formula & method & valence offset (film less substrate) [eV] \\
\hline
LiTa3O8(110)/CuGaS2(101) junction & ML-r2SCAN+rVV10 with HSE06 band edges & -3.62 \\
Fm-3m PbTe(100) on Cmc21 Si2N2O(110) & ML-r2SCAN+rVV10 with HSE06 band edges & 1.93 \\
I41/amd Mg2NF(001) on F-43m InP(110) & ML-r2SCAN+rVV10 with HSE06 band edges & -0.64 \\
hexagonal CdS(10-10)/CuInSe2(110) junction & ML-r2SCAN+rVV10 with HSE06 band edges & -1.12 \\
Ag2GeS3(100)/AgInTe2(001) junction & ML-r2SCAN+rVV10 with HSE06 band edges & -0.46 \\
Sb2Se3(100)/hexagonal BN(0001) junction & ML-r2SCAN+rVV10 with HSE06 band edges & 1.38 \\
ScAlN2(100) [wurtzite (11-20)]/Ga2S3(010) junction & ML-r2SCAN+rVV10 with HSE06 band edges & -0.15 \\
MgS(100)/BiCuS2(001) junction & ML-r2SCAN+rVV10 with HSE06 band edges & -0.28 \\